{"formula": "Bi11GaF36", "sg": "C2", "case": "(10-1) surface", "xc": "ML-DFT (PBEsol)", "surface energy [J/m²]": 0.36}
{"formula": "SrSiSnPt", "sg": "P21/m", "case": "(001) surface", "xc": "ML-r2SCAN meta-GGA", "surface energy [J/m²]": 0.82}